Estimates, from a fitted model

# ML-estimated band gap energy [electronvolts]; ML-estimated thermal conductivity [W/(cm K)]; ML-estimated thermal expansion coefficient α [10⁻⁶/K]
ScZnFeO4 (scandium zinc iron oxide), 2.36 0.067 7.9
Cl3N, 3.74 0.016 36.9
Na2FeGe2O6, 2.69 0.026 14.1
Nd3MoO7 (neodymium molybdenum oxide), 1.77 0.015 9.3
La3CuSnO0.6Se6.4, 1.79 0.0074 11.5
EuNa2GeS4, 2.55 0.015 19.1
SnCu2MgSO3, 1.49 0.023 9.7
Cs4Ag3Bi9S17 (cesium silver bismuth sulfide), 1.03 0.0045 18.6